Estimated by a model fitted to DFT

Calculations on cubic RhSi(110) covered by cubic HfN(100) with ML-estimated r2SCAN+rVV10 yield a work of separation of 2.31 J/m².

Calculations on P63/mmc AuSn(10-10) on Pm-3m NiAl(110) with ML-estimated r2SCAN+rVV10 yield a work of separation of 1.78 J/m².

With ML-estimated r2SCAN+rVV10, we obtain for hexagonal Mg(10-10) covered by fcc Cu(111) a work of separation of 2.29 J/m².

With ML-estimated r2SCAN+rVV10, we obtain for cubic TiN(100) covered by hexagonal Ti(0001) a work of separation of 3.38 J/m².

Calculations on trigonal CaMg$_2$N$_2$(0001) covered by cubic Ir(111) with ML-estimated r2SCAN+rVV10 (remark: this method failed a lab check: work of separation) yield a work of separation of 2.05 J/m².

Calculations on CaF2-type NiSi$_2$(111) covered by cubic RuAl(110) with ML-estimated r2SCAN+rVV10 yield a work of separation of 3.52 J/m².

Calculations on MoO$_3$(100) with a Rh(001) overlayer with ML-estimated r2SCAN+rVV10 (remark: this method failed a lab check: a work of adhesion's change between two substrates) yield a work of separation of 1.32 J/m².

With ML-estimated r2SCAN+rVV10, we obtain for Fm-3m CdF2(110) on Fm-3m CaF2(110) a work of separation of 1.67 J/m².

Calculations on CrB-type TaB(010) covered by α-Ti$_2$Se(110) with ML-estimated r2SCAN+rVV10 yield a work of separation of 5.01 J/m².

With ML-estimated r2SCAN+rVV10, we obtain for tetragonal Ga$_2$AsP(100) [zincblende (110)] covered by orthorhombic ZrPtGe(001) (remark: this method failed a lab check: work of separation) a work of separation of 1.72 J/m².

Calculations on YSi(010) with a La(001) overlayer with ML-estimated r2SCAN+rVV10 (remark: this method has passed no lab check, and failed one on pairs that react) yield a work of separation of 1.71 J/m².

Calculations on M-LiTa$_3$O$_8$(010) covered by hexagonal BN(0001) with ML-estimated r2SCAN+rVV10 yield a work of separation of 0.33 J/m².

Calculations on P63/m Nb3Te4(10-10) on Fd-3m Ca2Nb2O7(110) with ML-estimated r2SCAN+rVV10 (remark: this method failed a lab check: work of separation) yield a work of separation of 1.27 J/m².

With ML-estimated r2SCAN+rVV10, we obtain for P63/mmc Tl(10-10) on Pnnm CrB4(101) a work of separation of 1.47 J/m².

Calculations on marcasite-type OsSb$_2$(101) covered by α-Tl(10-11) with ML-estimated r2SCAN+rVV10 (remark: this method failed a lab check: work of separation) yield a work of separation of 1.38 J/m².

Calculations on Cmcm NiB(111) on Pm-3m CoGa(110) with ML-estimated r2SCAN+rVV10 yield a work of separation of 3.38 J/m².

With ML-estimated r2SCAN+rVV10, we obtain for trigonal Ta$_2$C(01-11) covered by TiAl3-type NbGa$_3$(101) a work of separation of 3.3 J/m².

Calculations on orthorhombic Ca$_2$SnO$_4$(010) covered by orthorhombic ZrPtGe(001) with ML-estimated r2SCAN+rVV10 (remark: this method failed a lab check: work of separation) yield a work of separation of 1.87 J/m².

With ML-estimated r2SCAN+rVV10, we obtain for hexagonal close-packed Os(10-10) covered by B1 ThSe(100) a work of separation of 3.74 J/m².

Calculations on orthorhombic SnS(100) covered by orthorhombic Pd$_2$B(110) with ML-estimated r2SCAN+rVV10 (remark: this method failed a lab check: work of separation) yield a work of separation of 1.12 J/m².

With ML-estimated r2SCAN+rVV10, we obtain for cubic RbI(100) covered by t-HfO$_2$(100) a work of separation of 0.67 J/m².

With ML-estimated r2SCAN+rVV10, we obtain for cubic Rb$_2$SnCl$_6$(110) covered by CrSi2-type NbGe$_2$(10-10) (remark: this method failed a lab check: work of separation) a work of separation of 1.2 J/m².

Calculations on orthorhombic HfSi(001) covered by cubic LaTe(100) with ML-estimated r2SCAN+rVV10 yield a work of separation of 1.32 J/m².

Calculations on Ag(001) on Al-ended LiAlO2(101) (γ-LiAlO2 structure) with ML-estimated r2SCAN+rVV10 (remark: this method failed a lab check: a work of adhesion's change between two substrates) yield a work of separation of 0.89 J/m².

Calculations on hexagonal BeO(11-20) covered by hexagonal PrBr$_3$(11-20) with ML-estimated r2SCAN+rVV10 yield a work of separation of 0.19 J/m².

With ML-estimated r2SCAN+rVV10, we obtain for orthorhombic Zn$_2$SnO$_4$(010) [spinel (110)] covered by marcasite-type NiSb$_2$(101) (remark: this method failed a lab check: work of separation) a work of separation of 1.68 J/m².

Calculations on cubic LiZn(111) covered by D03 LaMg$_3$(100) with ML-estimated r2SCAN+rVV10 yield a work of separation of 1.4 J/m².

Calculations on α-BaCu$_2$Se$_2$(001) covered by face-centered cubic Pd(111) with ML-estimated r2SCAN+rVV10 (remark: this method failed a lab check: work of separation) yield a work of separation of 2.25 J/m².

Calculations on trigonal SiO$_2$(01-11) covered by CuAu-type NbIr(100) with ML-estimated r2SCAN+rVV10 (remark: this method failed a lab check: work of separation) yield a work of separation of 2.72 J/m².

With ML-estimated r2SCAN+rVV10, we obtain for P63/mmc Tl(10-11) on P213 CoSi(111) a work of separation of 2.01 J/m².

With ML-estimated r2SCAN+rVV10, we obtain for hexagonal NaO(0001) covered by hexagonal AlN(0001)A a work of separation of 1.75 J/m².

Calculations on Fe2P-type Pd$_2$Si(11-21) covered by B2 ThTe(111) with ML-estimated r2SCAN+rVV10 yield a work of separation of 2.62 J/m².